Source of all values: a machine-learned model estimating the named method's output, not calculations or measurements. Some random noise has been added.

The ML-predicted r²SCAN functional places the bulk-to-interface transfer energy (dopant energy at the best interface site minus that in the semiconductor) for interstitial nickel at the PtAl2/Ge (100) interface (remark: an idealized interface) at -1.5 eV.
Note on Au (111) bonded to NbC (110) (rock salt type) with fluorine at a dose of 7.1e14 cm^-2 in between (remark: not checked against measurements): work of separation (relaxed, with the impurity staying on whichever surface gives the lower energy) with ML-predicted r²SCAN is 0.1 J m⁻².
The ML-predicted r2SCAN+rVV10 value of the work of adhesion (energy per area to part the interface into relaxed surfaces, leaving the impurity where the energy is lower) for Cu (111) on CaO (001) (rock salt type) with 12.5 atoms/nm² of fluorine trapped beneath the film (remark: this method failed a lab check: a work of adhesion's change between two substrates) is 1.5 J m⁻².
Our ML-predicted r²SCAN estimate of the segregation energy (minimum dopant energy over interface sites minus its energy within the semiconductor) for an extra oxygen atom between lattice sites at an interface site in the Y/Ge (111) stack (remark: an idealized interface) is -3.6 eV.
System: the iron interstitial at the junction of LaOs2 and Si (111) (remark: an idealized interface); functional: ML-predicted r²SCAN; interface segregation energy (referenced to the dopant inside the semiconductor, negative if the best interface site attracts it): -2.2 eV.
In the ML-predicted HSE description of Ag at an interstitial site next to a substitutional B impurity in Ge (germanium), the pairing energy for neutral defects (positive means attraction) is 0.82 eV.
System: a pair made of the Co interstitial and the Ta interstitial in GaAs (gallium arsenide); functional: ML-predicted HSE; pairing energy (neutral pair from neutral constituents, energy cost of separating the pair): about 1.55 eV.
Note on the Hf(Si)-Co(Si) associate in diamond cubic Si: Eb (> 0 is attractive) for neutral pair from neutral constituents with ML-predicted HSE is 1.45 eV.
Applied to In on Ge's site next to Pd on Ge's site in diamond-cubic Ge (Fd-3m), ML-predicted HSE gives the binding energy (positive if they attract) (between neutral defects) as 0.61 eV.
Question: For the Rh2Sb (relaxed from COD 7222905)/Si (100) heterointerface hosting a single titanium interstitial (remark: an idealized interface), what is the interfacial dopant segregation energy in ML-predicted r²SCAN? Answer: -2.7 eV.
The ML-predicted r2SCAN+rVV10 prediction for the relaxed film-substrate work of separation of the NiAl (110)/Hf-terminated SrHfO3 (101) (orthorhombic perovskite type) stack with carbon at 12.1 atoms per nm² between the layers (remark: this method failed a lab check: a work of adhesion's change between two substrates) is 0.8 J m⁻².
The ML-predicted HSE number for the interstitial detachment energy (cost of moving the added interstitial far from the cluster, all species neutral) of one platinum atom in an interstitial position bound to the dopant-decorated vacancy B2V in diamond cubic Si (Fd-3m) is 4.5 eV.
Result for the vacancy-centred Zn3CV cluster in diamond cubic Si, ML-predicted HSE level, total neutral-cluster binding energy: 5.7 eV.
Using ML-predicted r²SCAN, we find that the work of separation (relaxed, with the impurity staying on whichever surface gives the lower energy) for the interface between Pd (111) and SrSnO3 (001) (orthorhombic perovskite type) containing 5.4e14 atoms/cm² of chromium (remark: not checked against measurements) is about 2.0 J m⁻².
Modelling Sn on Ge's site next to interstitial Cr in diamond-cubic Ge (Fd-3m) with ML-predicted HSE, one finds that the binding energy (positive = bound) for neutral pair from neutral constituents is 0.4 eV.
We report the ML-predicted HSE pair binding energy (neutral pair from neutral constituents, positive if bound) for a pair made of Se substituting for Ge and Zr substituting for Si (SeGe–ZrSi) in zincblende SiGe (ordered alloy) as 1.5 eV.
Result for the molybdenum interstitial sitting between the VH2 film and the Si (100) surface (remark: an idealized interface), ML-predicted r²SCAN level, segregation energy: -2.3 eV.
